Properties predicted by machine learning for known or invented materials (not calculations)

Task: estimate the ML-r2SCAN+U+rVV10 result for Bi₂Cr₃O₁₂ (space group #148).
Answer: compression modulus 27.0 GPa

Task: estimate the ML-r2SCAN meta-GGA result for Ta₅RhPd₄ (space group #123).
Answer: compression modulus 229 GPa